Task: estimate the ML-HSE06 with spin–orbit coupling result for an In₀.₅Ga₀.₅Sb/InP₀.₄₃₇₅Sb₀.₅₆₂₅ heterostructure, strained to InAs (001) (remark: this method failed a lab check).
Answer: conduction band discontinuity ΔE_c (positive if higher in InP₀.₄₃₇₅Sb₀.₅₆₂₅) -0.31 eV

Task: estimate the ML-HSE06 with spin–orbit coupling result for In0.0625Al0.25Ga0.6875N/Al0.75Ga0.25N on AlN(0001) (remark: this method failed a lab check).
Answer: conduction band discontinuity ΔE_c (positive if higher in Al₀.₇₅Ga₀.₂₅N) 0.92 eV

Task: estimate the ML-HSE06 with spin–orbit coupling result for In0.1875Al0.8125As0.4375P0.5625/In0.3125Ga0.6875As0.75P0.25 on GaAs(001) (remark: this method failed a lab check).
Answer: conduction band discontinuity ΔE_c (positive if higher in In₀.₃₁₂₅Ga₀.₆₈₇₅As₀.₇₅P₀.₂₅) -0.17 eV

Task: estimate the ML-HSE06 with spin–orbit coupling result for an In₀.₃₁₂₅Ga₀.₆₈₇₅As/In₀.₆₈₇₅Al₀.₁₂₅Ga₀.₁₈₇₅As heterostructure, strained to InP (001) (remark: this method failed a lab check).
Answer: conduction band discontinuity ΔE_c (positive if higher in In₀.₆₈₇₅Al₀.₁₂₅Ga₀.₁₈₇₅As) 0.02 eV

Task: estimate the ML-HSE06 with spin–orbit coupling result for Si0.09375Ge0.90625/Si0.71875Ge0.28125 on GaAs(110) (remark: this method failed a lab check).
Answer: conduction band discontinuity ΔE_c (positive if higher in Si₀.₇₁₈₇₅Ge₀.₂₈₁₂₅) -0.27 eV

Task: estimate the ML-HSE06 with spin–orbit coupling result for a GaSb/Mg₀.₃₁₂₅Zn₀.₆₈₇₅Te₀.₃₇₅Se₀.₆₂₅ heterostructure, strained to InP (001) (remark: this method failed a lab check).
Answer: conduction band discontinuity ΔE_c (positive if higher in Mg₀.₃₁₂₅Zn₀.₆₈₇₅Te₀.₃₇₅Se₀.₆₂₅) -0.04 eV

Task: estimate the ML-HSE06 with spin–orbit coupling result for a Zn₀.₁₈₇₅Cd₀.₈₁₂₅S₀.₀₆₂₅Se₀.₉₃₇₅/In₀.₆₈₇₅Al₀.₀₆₂₅Ga₀.₂₅As₀.₇₅Sb₀.₂₅ heterostructure, strained to In₀.₃₇₅Ga₀.₆₂₅As (001) (remark: this method failed a lab check).
Answer: conduction band discontinuity ΔE_c (positive if higher in In₀.₆₈₇₅Al₀.₀₆₂₅Ga₀.₂₅As₀.₇₅Sb₀.₂₅) 0.05 eV

Q: What does ML-HSE06 with spin–orbit coupling give for a ZnS₀.₆₈₇₅Te₀.₃₁₂₅/In₀.₄₃₇₅Al₀.₁₂₅Ga₀.₄₃₇₅As₀.₉₃₇₅P₀.₀₆₂₅ heterostructure, strained to InP (001) (remark: this method failed a lab check)?
A: The conduction band discontinuity ΔE_c (positive if higher in In₀.₄₃₇₅Al₀.₁₂₅Ga₀.₄₃₇₅As₀.₉₃₇₅P₀.₀₆₂₅) is -0.46 eV.

Q: What does ML-HSE06 with spin–orbit coupling give for an In₀.₀₆₂₅Ga₀.₉₃₇₅As₀.₈₁₂₅Sb₀.₁₈₇₅/Al₀.₇₅Ga₀.₂₅As₀.₈₇₅P₀.₁₂₅ heterostructure, strained to AlAs (001) (remark: this method failed a lab check)?
A: The conduction band discontinuity ΔE_c (positive if higher in Al₀.₇₅Ga₀.₂₅As₀.₈₇₅P₀.₁₂₅) is 0.25 eV.

Task: estimate the ML-HSE06 with spin–orbit coupling result for an AlAs₀.₁₈₇₅Sb₀.₈₁₂₅/In₀.₈₇₅Ga₀.₁₂₅As₀.₃₇₅P₀.₆₂₅ heterostructure, strained to Zn₀.₂₅Cd₀.₃₁₂₅Mg₀.₄₃₇₅S₀.₇₅Se₀.₂₅ (001) (remark: this method failed a lab check).
Answer: conduction band discontinuity ΔE_c (positive if higher in In₀.₈₇₅Ga₀.₁₂₅As₀.₃₇₅P₀.₆₂₅) -0.45 eV

Task: estimate the ML-HSE06 with spin–orbit coupling result for a MgS/CdS heterostructure, strained to GaAs₀.₆₈₇₅P₀.₃₁₂₅ (001) (remark: this method failed a lab check).
Answer: conduction band discontinuity ΔE_c (positive if higher in CdS) -1.43 eV

Task: estimate the ML-HSE06 with spin–orbit coupling result for In0.375Ga0.625As/Cd0.4375Mg0.5625S0.4375Se0.5625 on InP(001) (remark: this method failed a lab check).
Answer: conduction band discontinuity ΔE_c (positive if higher in Cd₀.₄₃₇₅Mg₀.₅₆₂₅S₀.₄₃₇₅Se₀.₅₆₂₅) 0.54 eV